Ba2Ni4Al3Si (P-1) was studied in ML-r2SCAN meta-GGA, where its α<sub>s</sub> (opaque sample) equals 43.0 %.
Mg<sub>6</sub>RhSb<sub>2</sub> (P-62m) was studied in ML-r2SCAN meta-GGA, where its v<sub>l</sub> equals 4.35 km s⁻¹.
Sr<sub>4</sub>GeP (P4/mmm) was studied in ML-r2SCAN meta-GGA, where its θ<sub>D</sub> equals 234 K.
LaGdZn<sub>2</sub>Sb<sub>2</sub>O<sub>2</sub> (P4mm) was studied in ML-r²SCAN shifted to the HSE06 gap, where its energy at which direct absorption first reaches 10 per micrometre equals 2.42 eV.